Sr3HfZr2O9 (space group P-3m1), for T = 300 K by ML-DFT-r2SCAN => lattice thermal conductivity κ_l in the absence of isotopic disorder 2.89 W/m-K
Nb4V2B4W2C (space group P-3m1) by ML-DFT-r2SCAN => shear modulus 182 GPa
barium tungstate (space group C2/c), v_Ba migration, ion charge: 3, path: the easiest by ML-r2SCAN+U on a learned potential's paths => activation energy for migration 1.25 eV
InxGa1−xAs (x = 0.25)/InAs1−xPx (x = 0.75) interface on In0.5Ga0.5As(001) by ML-HSE06 + SOC (remark: this method failed a lab check) => CBO (InAs0.25P0.75 relative to In0.25Ga0.75As) 0.12 eV
In0.375Ga0.625As/AlAs on GaAs(001) by ML-HSE06 + SOC (remark: this method failed a lab check) => VBO (In0.375Ga0.625As relative to AlAs) 0.72 eV
SrBeO2 (space group P3121), Li_Sr by an ML model of the study of a defect (r2SCAN, against HSE06's band edges) (remark: further charges may be stable) => defect formation energy E_f (E_F at midgap, most favorable chemical potentials) 0.26 eV
Al0.0625Ga0.9375As0.125Sb0.875/InAs1−xPx (x = 0.875) interface on In0.9375Ga0.0625P(001) by ML-HSE06 + SOC (remark: this method failed a lab check) => CBO (InAs0.125P0.875 relative to Al0.0625Ga0.9375As0.125Sb0.875) -0.55 eV
Ti5Te4 (110)/scandium(III) selenide (001) contact by ML-r2SCAN+rVV10 with HSE06 band edges (remark: this method failed a lab check) => electron barrier height 0.27 eV
InBSb2 (space group P-4m2), B migration by the vacancy mechanism, charge: 3, path: the easiest by ML-r2SCAN+rVV10 on a learned potential's paths => activation energy for migration 2.22 eV
Ca9Dy2CdO13 (space group C2/m) by ML-DFT-r2SCAN => low-frequency dielectric constant 16.3
hexagonal yttrium orthoferrite (space group P63cm), v_O by ML-DD-RSH-CAM (remark: further charges may be stable) => (+1/0) donor level above the valence band 3.74 eV
Cd2MgO3 (space group I4mm), (100) slab, from the bulk band edges by ML-DFT-HSE06 => ionisation energy 5.78 eV
312 MAX phase Zr3SnC2, (11-20) slab by ML-DFT-r2SCAN => surface formation energy 2.02 J m-2
Co2Fe4O9 (space group P-3c1), (11-20) slab by ML-DFT-r2SCAN => ionisation energy 5.90 eV
La (space group P63/mmc), dilute Zn solute by ML-DFT-r2SCAN => heat of solution ΔH_sol from the pure element -0.20 eV
a-Ge0.39Te0.31Co0.3 by ML-r2SCAN with HSE06's shift (remark: a learned potential made the glass; this method failed a lab check) => predicted E_g (Tauc) 1.33 eV